1. ScGaSi (space group Pnma): ML-DFT-r2SCAN 650 nm reflectance 57.2 %
2. ordered LaGe₁.₅Si₀.₅ (space group Pmm2): ML-DFT-r2SCAN 650 nm reflectance 61.0 %
3. MnRuIrSn intermetallic (space group I4/mcm): ML-DFT-r2SCAN 650 nm reflectance 49.3 %
4. ordered Sr₂.₅Ca₀.₅PaGeAs₅ (space group P4mm): ML-r2SCAN+rVV10 650 nm reflectance 36.4 %
5. Sc₂PtAl intermetallic (space group Pmm2): ML-DFT-r2SCAN 650 nm reflectance 53.9 %
6. ordered Ca₀.₆₂₅Sr₀.₃₇₅ (space group P4/mmm): ML-DFT-r2SCAN 650 nm reflectance 79.1 %
7. Sr₃Al₅ intermetallic (space group P6₃/mmc): ML-DFT-r2SCAN 650 nm reflectance 53.7 %
8. Co₄Ni₂Si₇ (cobalt nickel silicide) (space group C2/m): ML-DFT-r2SCAN 650 nm reflectance 47.7 %
9. V₄Mn₃Mo intermetallic (space group R3̄m): ML-DFT-r2SCAN 650 nm reflectance 55.5 %
10. Sr2Cu2Si (space group C2/c): ML-DFT-r2SCAN 650 nm reflectance 57.0 %
11. La₂Pd₃CuAs₄ (lanthanum palladium copper arsenide) (space group P4̄m2): ML-DFT-r2SCAN 650 nm reflectance 43.1 %
12. NiCo₁₀VBa₅P₁₀ (space group P4̄2m): ML-DFT-r2SCAN 650 nm reflectance 47.7 %
13. BaNi₂Mg intermetallic (space group P6₃/mmc): ML-DFT-r2SCAN 650 nm reflectance 49.9 %
14. Fe₃BC₃ (space group Cmcm): ML-DFT-r2SCAN 650 nm reflectance 51.2 %
15. MgZrPtZn (space group F-43m): ML-DFT-r2SCAN 650 nm reflectance 52.7 %
16. Zr₂Rh₃Cu intermetallic (space group P3̄m1): ML-DFT-r2SCAN 650 nm reflectance 51.1 %
17. La₂Ni₃AlSi₄ (lanthanum nickel aluminum silicide) (space group P4̄m2): ML-DFT-r2SCAN 650 nm reflectance 46.2 %
18. Hf₄C₂Pd (space group C2/m): ML-DFT-r2SCAN 650 nm reflectance 51.5 %
19. Mn5As2Cs4 (space group R3m): ML-r2SCAN+rVV10 650 nm reflectance 27.3 %
20. SrPd₂Si₂ (strontium palladium silicide) (space group Cmcm): ML-DFT-r2SCAN 650 nm reflectance 50.3 %
21. La₃TiO₂ (lanthanum titanium oxide) (space group Immm): ML-DFT-r2SCAN 650 nm reflectance 57.7 %
22. Tc₅Rh₃ intermetallic (space group Cmmm): ML-DFT-r2SCAN 650 nm reflectance 72.7 %
23. Y₂RuGa₈ intermetallic (space group P4/mmm): ML-DFT-r2SCAN 650 nm reflectance 60.8 %
24. Au6AgAl5 (space group Immm): ML-DFT-r2SCAN 650 nm reflectance 75.8 %